# Machine-learning estimates for known or invented materials

Within ML-HSE06 + spin-orbit coupling, the InAs0.1875P0.6875Sb0.125/ZnS0.4375Te0.5625 interface, pseudomorphic on GaSb(001) (remark: this method failed a lab check) is found to have an electron barrier from the first layer into the second of 0.79 eV.
AlAs/In0.5625Al0.4375As0.75P0.25 on InP(110) was studied in ML-HSE06 + spin-orbit coupling (remark: this method failed a lab check), where its electron barrier from the first layer into the second equals -0.22 eV.